Estimates, from a fitted model

Columns: ML-estimated band gap [eV]; ML-estimated high-frequency dielectric constant
GeSe0.95Te0.05 is 1.04, 18
Sr0.25Ba0.75B6 is 2.14, 7.7
cubic Tl2.97Cs0.03TaS4 (I-43m) is 2.22, 6.3
W3CeYbO12 is 3.67, 3.9
NaGaS1.92Te0.08 is 3.30, 4.4
monoclinic BaGa0.05In1.95As2 (P2/m) is 0.41, 13
Na2MgGe2Se6 is 2.35, 5.1
Ag4Ti2O11 is 1.60, 7.6
Na0.45K0.05GePb1.75O4 is 3.43, 4.2
KBaSiO3F (P-6m2) is 6.66, 2.6
TbIn2.95Er0.05S6 is 1.18, 7.7
Bi2Se0.6S2.4 is 0.89, 15
K4SiS4 is 3.59, 3.3
SnH6Al2In6N4 is 1.68, 6.3
As0.3P0.7 is 0.18, 11
Li3P0.1Sb0.9B0.059O4.089 is 4.77, 3.0
B0.5Ga0.5FeO3 is 2.29, 4.6
rhombohedral TiCo0.47Ni0.53O3 (R-3) is 2.25, 5.1
SnGd2Se5 is 0.83, 12
In4Ba5Se7S4 is 2.35, 5.3
ordered AlSn0.5Ge0.5Te3 is 0.85, 12
SmH6I3N2 is 2.87, 3.8
NiC2S2N1.98O0.02 is 2.48, 4.6
Mo6Tb3Cs4H5O27 is 3.70, 3.2